These calculated values have been blurred a little, so none is exact

Within approximate hybrid DFT (HSE06), a defect pair of Ta at the Hf position and Sc at the Hf position in monoclinic HfO2 (P2_1/c) is found to have a binding energy of the complex (Sc_Hf^- + Ta_Hf^- ⇌ (Sc_Hf–Ta_Hf)^2-, isolated defects minus complex) of -0.1 eV.